# Values estimated by a neural network for materials that may not exist

1. NaCaLuF6 (Imm2): ML-r2SCAN and HSE06 high-frequency dielectric constant 2.1
2. Cd7ZnS8 (P1): ML-r2SCAN+rVV10 (remark: without LO-TO splitting) top zone-centre optical mode 309 1/cm
3. CaAgCo (Amm2), (0 1 1)-oriented surface: ML-r²SCAN fluorine adsorption energy calculated with the r²SCAN functional -2.8 eV
4. BaScO3 (Pm-3m), (210) surface: ML-RPBE DFT-RPBE OOH adsorption energy 3.5 eV
5. rhombohedral perovskite PrAlO3 (11-20) deposited on monoclinic TaON (11-1): ML-r2SCAN+rVV10 with HSE06 band edges (remark: 4f levels left out) Ev(PrAlO3) - Ev(TaON) -1.4 eV
6. LaMnRuSi2 (I-4m2): ML-r²SCAN G 77 GPa
7. Ce2Zr6Zn5In3Re3Pb (P4/nmm): ML-r²SCAN formation energy -0.4 eV per atom
8. Pd2B/3C-SiC (110): ML-r2SCAN with HSE06 band edges (remark: this method failed a lab check) n-type Schottky barrier height 0.5 eV